{"formula": "Li3VRhO5", "sg": "P-1", "xc": "ML-r2SCAN+U shifted to the HSE06 gap", "absorption threshold for vertical transitions at α = 1 μm⁻¹ [eV]": 2.45}